Machine-learning estimates, not calculations

| Compound | Space group | System | Functional | Migration barrier [eV] |
|---|---|---|---|---|
| MgO | Fm-3m | Ni migration by the interstitial mechanism, rock-salt, charge +1 | surrogate r²SCAN | 0.29 |
| InGaZnO4 | P2/m | W migration by the interstitial mechanism, ordered crystalline, charge +2 | estimated HSE06 | 1.24 |